Surrogate-model predictions

formula & symmetry & system & method & result \\
\hline
zinc-blende InP & F$\bar{4}$3m & F$_{P}$-F$_{P}$ & ML-HSE06 & binding energy for Fermi level at the valence band maximum (isolated defects minus complex) -0.54 eV \\
wurtzite ZnO & - & Hf$_{Zn}$-N$_{O}$ & ML-predicted HSE06 & binding energy for Fermi level in the middle of the gap (isolated defects minus complex) 1.32 eV \\
α-Al$_2$O$_3$ & R$\bar{3}$c & Fe$_{Al}$-Na$_{i}$ & ML-HSE06 & binding energy for Fe$_{Al}^{-}$ + Na$_{i}^{+}$ → (Fe$_{Al}$–Na$_{i}$)$^{0}$ (isolated defects minus complex) 0.82 eV \\
2H-WSe$_2$ & - & Na$_{W}$-C$_{i}$ & ML-predicted HSE06 & binding energy for Na$_{W}^{3-}$ + C$_{i}^{+}$ → (Na$_{W}$–C$_{i}$)$^{2-}$ (isolated defects minus complex) 2.88 eV \\
HfSiO$_4$ & I4$_1$/amd & P$_{Si}$-Y$_{Si}$ & ML-estimated HSE06 & binding energy for P$_{Si}^{+}$ + Y$_{Si}^{-}$ → (P$_{Si}$–Y$_{Si}$)$^{0}$ (isolated defects minus complex) 0.47 eV \\
diamond cubic Si & Fd$\bar{3}$m & Mg$_{Si}$-Cr$_{i}$ & surrogate HSE06 & binding energy for Mg$_{Si}^{0}$ + Cr$_{i}^{+}$ → (Mg$_{Si}$–Cr$_{i}$)$^{+}$ (isolated defects minus complex) 1.57 eV \\
wurtzite GaN & P6$_3$mc & Mn$_{Ga}$-Te$_{N}$ & ML-predicted HSE06 & binding energy for Fermi level in the middle of the gap (isolated defects minus complex) 1.02 eV \\
hexagonal La2O3 & P-3m1 & C on La's site next to interstitial Be & ML-predicted HSE06 & binding energy for C$_{La}^{2+}$ + Be$_{i}^{2+}$ → (C$_{La}$–Be$_{i}$)$^{4+}$ (isolated defects minus complex) 0.54 eV \\
hexagonal BN & - & Cr$_{i}$-H$_{i}$ & surrogate HSE06 & binding energy for Cr$_{i}^{2+}$ + H$_{i}^{+}$ → (Cr$_{i}$–H$_{i}$)$^{3+}$ (isolated defects minus complex) -1.68 eV \\
InGaZnO$_4$ & P2/m & Fe$_{In}$-N$_{O}$, alloy with ordered site occupancy & surrogate HSE06 & binding energy for Fe$_{In}^{0}$ + N$_{O}^{4+}$ → (Fe$_{In}$–N$_{O}$)$^{4+}$ (isolated defects minus complex) 0.63 eV \\
HfZrO$_4$ & Pc & Ca$_{Hf}$-Ca$_{Hf}$, alloy with ordered site occupancy & ML-estimated HSE06 & binding energy for Ca$_{Hf}^{2-}$ + Ca$_{Hf}^{0}$ → (Ca$_{Hf}$–Ca$_{Hf}$)$^{2-}$ (isolated defects minus complex) 0.49 eV \\
4H-SiC & P6$_3$mc & Br$_{C}$-N$_{i}$ & surrogate HSE06 & binding energy for Br$_{C}^{+}$ + N$_{i}^{0}$ → (Br$_{C}$–N$_{i}$)$^{+}$ (isolated defects minus complex) 1.47 eV \\
HfO$_2$ & Pca2$_1$ & Sc$_{Hf}$-Si$_{Hf}$ & surrogate HSE06 & binding energy for neutral pair from neutral constituents (isolated defects minus complex) 0.62 eV \\
molybdenite (MoS$_2$) & P6$_3$/mmc & O$_{S}$-Li$_{i}$ & surrogate HSE06 & binding energy for Fermi level at the valence band maximum (isolated defects minus complex) 0.09 eV \\
bixbyite In$_2$O$_3$ & Ia$\bar{3}$ & Ta$_{In}$-v$_{O}$ & ML-HSE06 & binding energy for Ta$_{In}^{2+}$ + v$_{O}^{2+}$ → (Ta$_{In}$–v$_{O}$)$^{4+}$ (isolated defects minus complex) -1.39 eV \\
wurtzite AlN & - & v$_{N}$-Co$_{i}$ & estimated HSE06 & binding energy for v$_{N}^{-}$ + Co$_{i}^{-}$ → (v$_{N}$–Co$_{i}$)$^{2-}$ (isolated defects minus complex) 3.03 eV \\